Approximate values from a learned model for possibly hypothetical materials (not calculations)

Calculations on a film of W(110) on cubic perovskite-structured KMgF₃(110) with ML-r²SCAN+rVV10 (remark: this method failed a lab check) yield a reversible work per unit area to separate the interface into two free surfaces of 0.77 J m-2.